Estimated by a model fitted to DFT

| formula | symmetry | case | method | remark | result |
|---|---|---|---|---|---|
| alpha-Al2O3 | R-3c | Hf on Al's site next to interstitial Fe | surrogate DFT-HSE06 | shallow levels aren't counted | (+/0) CTL above the VBM 6.46 eV |
| LaAlO3 | R-3c | N migration by the interstitial mechanism, rhombohedral, charge -3 | ML-DFT-r2SCAN | - | migration barrier 1.76 eV |